Estimates, from a fitted model

Columns: ML-estimated melting point [K]; ML-estimated Debye temperature [kelvins]; ML-estimated formation enthalpy [eV/atom]
Zn2.53Fe0.47O4 | 1387, 437, -1.60
NiHgSe2 | 984, 165, -0.29
Al₃S₇ | 1011, 327, -0.99
BeSn3I12Br2 | 459, 102, -0.49
GeS₅Se₉Sn₆ | 875, 180, -0.43
F₅Sb | 374, 234, -2.26
C₂Ta | 3143, 651, -0.33
Ca₂HgLaPb | 1329, 188, -0.67